Learned estimates of DFT results for materials that may not exist:

formula	space group	case	functional	remark	result
monoclinic Mo1 Se4 Tl2	No. 5	Pb substituting for Tl (Pb_Tl), at the chemical potential limit most favorable to the defect	ML-r2SCAN with HSE06 band edges	further charges may be stable	formation energy with the Fermi level at midgap 0.38 eV
Ca3Zn3Te2O12 garnet	-	Al substituting for Zn (Al_Zn), at the chemical potential limit most favorable to the defect	ML-r2SCAN with HSE06 band edges	further charges may be stable	formation energy with the Fermi level at midgap -0.65 eV
orthorhombic Cu1 Nb1 S3	No. 62	Se substituting for S (Se_S), at the chemical potential limit most favorable to the defect	ML-r2SCAN with HSE06 band edges	further charges may be stable	formation energy with the Fermi level at midgap 0.17 eV
monoclinic Al3 Ga1 P4	No. 14	C substituting for P (C_P), at the chemical potential limit most favorable to the defect	ML-r2SCAN with HSE06 band edges	further charges may be stable	formation energy with the Fermi level at midgap 1.22 eV
monoclinic Mg1 P1 Sb1 Si1	No. 9	Pt substituting for Mg (Pt_Mg), at the chemical potential limit most favorable to the defect	ML-r2SCAN with HSE06 band edges	further charges may be stable	formation energy with the Fermi level at midgap 2.66 eV
ScGa7N8	Cm	interstitial H	an ML model of the study of a defect (r2SCAN, against HSE06's band edges)	further charges may be stable	ΔE_f of the defect at midgap under optimal growth conditions for its formation 1.11 eV
orthorhombic Cu1 Na1 S3 Zr1	No. 63	Mg substituting for Cu (Mg_Cu), at the chemical potential limit most favorable to the defect	ML-r2SCAN with HSE06 band edges	further charges may be stable	formation energy with the Fermi level at midgap 0.79 eV
tetragonal Ag1 Cd2 S4 Sb1	No. 121	In substituting for Cd (In_Cd), at the chemical potential limit most favorable to the defect	ML-r2SCAN+rVV10 with HSE06 band edges	further charges may be stable	formation energy with the Fermi level at midgap 0.37 eV
thoreaulite (SnTa2O6)	-	interstitial F atom (F_i), at the chemical potential limit most favorable to the defect	ML-r2SCAN with HSE06 band edges	further charges may be stable	formation energy with the Fermi level at midgap 1.33 eV
tetragonal O7 Si2 Sr3	No. 139	Si vacancy (V_Si), at the chemical potential limit most favorable to the defect	ML-r2SCAN with HSE06 band edges	further charges may be stable	formation energy with the Fermi level at midgap 0.17 eV
orthorhombic calcium thioaluminate	No. 66	Nd substituting for Ca (Nd_Ca), at the chemical potential limit most favorable to the defect	ML-r2SCAN with HSE06 band edges	further charges may be stable	formation energy with the Fermi level at midgap -0.29 eV
cubic Al1 As3 Ca3	No. 215	Al interstitial (Al_i), at the chemical potential limit most favorable to the defect	ML-r2SCAN+rVV10 with HSE06 band edges	further charges may be stable	formation energy with the Fermi level at midgap 2.27 eV
monoclinic Ca2 Hf1 O6 Pd1	No. 14	O vacancy (V_O), at the chemical potential limit most favorable to the defect	ML-r2SCAN with HSE06 band edges	further charges may be stable	formation energy with the Fermi level at midgap 2.09 eV
orthorhombic K1 O9 S2 V1	No. 19	K on the vanadium site (K_V), at the chemical potential limit most favorable to the defect	ML-r2SCAN with HSE06 band edges	further charges may be stable	formation energy with the Fermi level at midgap 4.96 eV
orthorhombic nickel selenite	No. 62	O interstitial (O_i), at the chemical potential limit most favorable to the defect	ML-r2SCAN with HSE06 band edges	further charges may be stable	formation energy with the Fermi level at midgap 3.10 eV
monoclinic Al2 O7 Si2	No. 15	F substituting for O (F_O)	an ML model of the study of a defect (r2SCAN, against HSE06's band edges)	further charges may be stable	ΔE_f of the defect at midgap under optimal growth conditions for its formation 0.62 eV
cubic aluminum arsenide	No. 216	Ge substituting for As (Ge_As), at the chemical potential limit most favorable to the defect	ML-r2SCAN with HSE06 band edges	further charges may be stable	formation energy with the Fermi level at midgap 0.67 eV
orthorhombic Ag2 Ca1 S4 W1	No. 29	S on the Ag site (S_Ag), at the chemical potential limit most favorable to the defect	ML-r2SCAN+rVV10 with HSE06 band edges	further charges may be stable	formation energy with the Fermi level at midgap 0.96 eV
monoclinic O4 Sb1 Y1	No. 15	interstitial Ni atom (Ni_i), at the chemical potential limit most favorable to the defect	ML-r2SCAN with HSE06 band edges	further charges may be stable	formation energy with the Fermi level at midgap 1.21 eV
tetragonal Ba3 Lu2 O6	No. 139	Fe substituting for Lu (Fe_Lu)	an ML model of the study of a defect (r2SCAN, against HSE06's band edges)	further charges may be stable	ΔE_f of the defect at midgap under optimal growth conditions for its formation 0.44 eV
tetragonal Cs1 Mn1 Sb1	No. 129	C substituting for Sb (C_Sb), at the chemical potential limit most favorable to the defect	ML-r2SCAN with HSE06 band edges	further charges may be stable	formation energy with the Fermi level at midgap 3.25 eV
trigonal Al1 As2 Ga1 Si2	No. 156	N substituting for As (N_As), at the chemical potential limit most favorable to the defect	ML-r2SCAN with HSE06 band edges	further charges may be stable	formation energy with the Fermi level at midgap 2.36 eV
monoclinic B1 N4 P1 Zn2	No. 7	Zr substituting for B (Zr_B)	an ML model of the study of a defect (r2SCAN, against HSE06's band edges)	further charges may be stable	ΔE_f of the defect at midgap under optimal growth conditions for its formation 3.03 eV
SrCa3Ge2	Pmc21	As on Ge's site, in the growth that favours it most	ML-r2SCAN with HSE06 band edges	further charges may be stable	formation energy with the Fermi level at midgap -0.05 eV
tetragonal Al2 Ba2 Pd1 S12 Si3	No. 140	P substituting for S (P_S)	an ML model of the study of a defect (r2SCAN, against HSE06's band edges)	further charges may be stable	ΔE_f of the defect at midgap under optimal growth conditions for its formation 2.49 eV
Y2OS2	P21/c	N on S's site, in the growth that favours it most	ML-r2SCAN with HSE06 band edges	further charges may be stable	formation energy with the Fermi level at midgap 1.87 eV
tetragonal Ag1 Cu1 Ge1 Hg1 Te4	No. 82	interstitial O atom (O_i)	an ML model of the study of a defect (r2SCAN, against HSE06's band edges)	further charges may be stable	ΔE_f of the defect at midgap under optimal growth conditions for its formation 1.77 eV
Zn2SeS	R3m	interstitial H, in the growth that favours it most	ML-r2SCAN with HSE06 band edges	further charges may be stable	formation energy with the Fermi level at midgap 2.07 eV
tetragonal barium magnesium disilicate	No. 113	Nb substituting for Si (Nb_Si), at the chemical potential limit most favorable to the defect	ML-r2SCAN with HSE06 band edges	further charges may be stable	formation energy with the Fermi level at midgap 0.81 eV
rhombohedral O3 Sc1 Y1	No. 167	N substituting for O (N_O), at the chemical potential limit most favorable to the defect	ML-r2SCAN with HSE06 band edges	further charges may be stable	formation energy with the Fermi level at midgap 1.34 eV
hexagonal rubidium nickel fluoride	No. 194	Sr substituting for Rb (Sr_Rb), at the chemical potential limit most favorable to the defect	ML-r2SCAN with HSE06 band edges	further charges may be stable	formation energy with the Fermi level at midgap 0.25 eV
monoclinic Ga1 Lu3 O6	No. 14	Hf substituting for Lu (Hf_Lu), at the chemical potential limit most favorable to the defect	ML-r2SCAN with HSE06 band edges	further charges may be stable	formation energy with the Fermi level at midgap -0.34 eV